## Y2Ge3N4 (I4/mmm, No. 139)
ML-DFT (PBEsol) results
heat of formation: -0.68 eV atom⁻¹

## Si(111)–TiCu2Al interface, with interfacial Cl
ML-r2SCAN with HSE06 band edges results
remark: this method failed a lab check
Ec − EF at the interface: 0.33 eV

## Rh2PdBi8Ca2(001) (P-4m2, No. 115)
ML-RPBE results
ΔE_O (RPBE): 0.27 eV

## cubic SrS(100)/cubic Cs2TeCl6(111) interface, fit 2
ML-r2SCAN+rVV10 with HSE06 band edges results
band offset VBM(SrS) − VBM(Cs2TeCl6): 1.81 eV